Surrogate-model predictions

compound; method; remark; work of separation per unit area [J/m2]
P63/mmc Ru(10-10) on P4/nmm LaCuOSe(100); estimated r2SCAN+rVV10; this method failed a lab check: work of separation; 2.13
Ti₆Ge₅(010)/Rb₂S(110); estimated r2SCAN+rVV10; this method failed a lab check: work of separation; 1.01
F-43m AlP(110) on R3c BiAlO3(11-20); estimated r2SCAN+rVV10; -; 2.42
ScAlO₃(100)/CoAl₂O₄(110); estimated r2SCAN+rVV10; -; 1.9